SrSnGe3O9 in C2; ML-DFT (r2SCAN); position of the strongest infrared absorption band: 745 cm^-1
KNaS in P4/nmm; ML-r2SCAN+rVV10 and r2SCAN; position of the strongest infrared absorption band: 203 cm^-1
Ag(C8H6ON4Se)(PF6) in Cm; ML-r2SCAN+rVV10 and r2SCAN; position of the strongest infrared absorption band: 1070 cm^-1
Cu2AlCrO4 in P-3m1; ML-r2SCAN+U and HSE06; position of the strongest infrared absorption band: 504 cm^-1